Estimates, from a fitted model

# ML-estimated highest phonon frequency [cm⁻¹]; ML-estimated Young's modulus [GPa]; ML-estimated compression modulus [GPa]; ML-estimated volume per atom [Å³ per atom]
NaAuN2 is 1331, 45.4, 36.7, 15.46
BaCs12PbO6F6 is 473, 25.8, 25.5, 27.5
LiIn10Te2As3Se9 is 298, 40.0, 32.6, 29.1
Sr4ZrTi3Si3O18 is 1016, 161, 118, 12.67
Ba2CoN2Cl is 845, 56, 45.6, 22.6
K0.99Ca0.01FeMn0.02Zn0.01S1.98 is 406, 30.9, 28.5, 24.9
Sc2TeO2 is 540, 118, 92, 16.43
AlTe is 408, 37.1, 27.9, 29.4
Rb2V3O8 is 987, 46.2, 36.5, 16.78
Fe1.091Sc0.1526Al1.7554O4 is 797, 222, 203, 9.80
NaC3 is 2337, 50, 38.9, 14.27
Ba2SrSeO6 is 755, 132, 111, 15.01
KSrF3 is 340, 57, 43.7, 18.83
K6Sb2As2Se9 is 278, 21.7, 15.6, 31.8
CrCu3 is 260, 134, 121, 12.53
Nd2MgC2 is 553, 104, 84, 19.14
Mn3Sb2H26Sn6S6N8 is 2201, 27.6, 19.2, 14.17
TaSi is 467, 295, 217, 15.13
NaEuGeO4 is 795, 100, 86, 13.84
GaBrO [Pmmn] is 733, 53, 33.3, 20.1
Rb2PdCl4 is 328, 18.3, 13.6, 32.1
Ag5GaS4 [P2_1/m] is 357, 41.2, 53, 20.1
LiCa2GeO4F is 859, 122, 88, 12.31
LiTeSi2 is 525, 53, 37.8, 23.1